| compound | symmetry | theory | current spin polarisation P [%] |
|---|---|---|---|
| K4Cu3Br10 | I4/mmm | ML-r²SCAN+U+rVV10 | 7 |
| Rh8Mo3TaY12 | Immm | ML-r2SCAN meta-GGA | -1 |
| Sn6Cr5Y5 | Amm2 | ML-r2SCAN meta-GGA | 5 |
| PtPd3IrAg3O9 | Cm | ML-r2SCAN meta-GGA | -28 |
| Al3MnAs2 | P-3m1 | ML-r2SCAN meta-GGA | 6 |
| Mo2In14ZnRa28N7O5 | P2/m | ML-r2SCAN meta-GGA | -11 |
| Pt3CuLi2Ba6O18 | Cm | ML-r2SCAN meta-GGA | -93 |
| WNi12GaAlHf | R3m | ML-r2SCAN meta-GGA | 10 |
| Cu2AgSiS4 | I-42m | ML-r2SCAN meta-GGA | -32 |
| Co6TaLa12 | P-3m1 | ML-r2SCAN meta-GGA | 1 |
| ScNi2 | Fd-3m | ML-r2SCAN meta-GGA | 2 |
| Sr7Ru4O15I2 | R-3m | ML-r2SCAN meta-GGA | 76 |
| ZnCoZr2 | P4/mmm | ML-r2SCAN meta-GGA | 22 |
| Co9Fe3Ga4Si8 | Imm2 | ML-r2SCAN meta-GGA | 27 |
| Ni3Pd2 | R-3m | ML-r2SCAN meta-GGA | 29 |
| Re6In2Mn4Hf7 | P63/mmc | ML-r2SCAN meta-GGA | 4 |